ML-r2SCAN+rVV10 predicts that amorphous W61Ta39 oxide (remark: a learned potential made the glass) has a ΔE_f of -2.51 eV/atom.
ML-r2SCAN+rVV10 gives non-crystalline Te21Ti8Hf4.3O66.7 (remark: a learned potential made the glass) a ΔE_f of -1.94 eV/atom.
ML-r2SCAN+rVV10 predicts that non-crystalline titanium-arsenic-selenium (14 at.% Ti, 36 at.% As and 50 at.% Se) (remark: a learned potential made the glass) has a ΔE_f of -0.32 eV/atom.
ML-r2SCAN+rVV10 predicts that non-crystalline Hf12.1Si11.2P8.6O68.1 (remark: a learned potential made the glass) has a ΔE_f of -3.07 eV/atom.
ML-r2SCAN+rVV10 gives non-crystalline Zn26.3Ga15.2Hf3.1O55.4 (remark: a learned potential made the glass) a ΔE_f of -1.93 eV/atom.
ML-r2SCAN+rVV10 predicts that non-crystalline indium-tellurium-selenium (4 at.% In, 65 at.% Te and 31 at.% Se) (remark: a learned potential made the glass) has a ΔE_f of 0.04 eV/atom.
ML-r2SCAN+rVV10 predicts that non-crystalline arsenic-selenium-sulfur (59 at.% As, 14 at.% Se and 27 at.% S) (remark: a learned potential made the glass) has a ΔE_f of 0.00 eV/atom.
ML-r2SCAN+rVV10 gives non-crystalline Hf20B13Ta2.1O64.9 (remark: a learned potential made the glass) a ΔE_f of -3.28 eV/atom.
ML-r2SCAN+rVV10 gives non-crystalline Si19.5Hf12.3P1.3O66.9 (remark: a learned potential made the glass) a ΔE_f of -3.17 eV/atom.
ML-DFT-r2SCAN gives amorphous tantalum-copper-lutetium (55 at.% Ta, 31 at.% Cu and 14 at.% Lu) (remark: a learned potential made the glass) a ΔE_f of 0.14 eV/atom.
ML-r2SCAN+rVV10 predicts that non-crystalline Si23.1B7.3Ge4.1O65.5 (remark: a learned potential made the glass) has a ΔE_f of -2.73 eV/atom.
ML-r2SCAN+rVV10 predicts that non-crystalline Ti25.9Ba11.1O63 (remark: a learned potential made the glass) has a ΔE_f of -3.38 eV/atom.